Q: What does ML-r2SCAN give for Li6MoS3O3 (Ima2)?
A: The predicted band gap is 2.0 eV.

Task: estimate the ML model of a dielectric-dependent hybrid + SOC result for the NaNbO₃/LaGaO₃ heterojunction, (001) orientation, at the in-plane lattice constant of Ca₀.₅Pb₀.₅Zr₀.₅Ge₀.₅O₃ (remark: this method failed a lab check).
Answer: electron barrier from the first layer into the second 2.3 eV